| Compound | Space group | Theory | Electronic permittivity |
|---|---|---|---|
| monoclinic GaSbSO2 | C2/m | ML-hybrid DFT (HSE06) | 5.36 |
| monoclinic Ba3Al2P4 | C2/c | ML-DFT (r2SCAN) | 7.63 |